Approximate values from a learned model for materials that may not exist.

crystal; space group; system; method; remark; result
Ru2WMg; Fm-3m; neutral missing W atom (v(W)), W-rich; ML-r2SCAN meta-GGA; -; defect formation energy 3.47 eV
amorphous Zn0.7La0.3O1.15 on GaN; -; -; ML-r²SCAN with hybrid band edges; "a learned potential made the glass; this method failed a lab check"; conduction band discontinuity (insulator relative to the semiconductor) 0.17 eV
amorphous Sm2O3 on InAlAs2; -; -; ML-r²SCAN with hybrid band edges; "a learned potential made the glass; this method failed a lab check; 4f levels left out"; conduction band discontinuity (insulator relative to the semiconductor) 1.43 eV
amorphous Zn51Ga38Sn11 oxide; -; -; ML-r²SCAN+rVV10; a learned potential made the glass; elastic modulus 104 GPa
WPbLiF8; I-4; -; ML-r²SCAN+U; -; effective mass of electrons 7.5 m_e
film of crystalline Hf3AlN4 on HfSiO4, with 2 O/nm² at the interface; -; -; ML-r2SCAN meta-GGA; a learned potential made the glass; unrelaxed work of adhesion 3.22 J/m²
TaScO4; P2/c; As dopant on a Ta site (As(Ta)); an ML model of the study of a defect (r²SCAN, against HSE06's band edges, with one trapped carrier's self-interaction removed); further charges may be stable; defect formation energy at mid-gap under the most favorable growth conditions 0.61 eV
KLuO2; R-3m; -; ML-HSE06 hybrid DFT; without LO-TO splitting; maximum zone-center phonon frequency (no LO-TO splitting) 506 cm⁻¹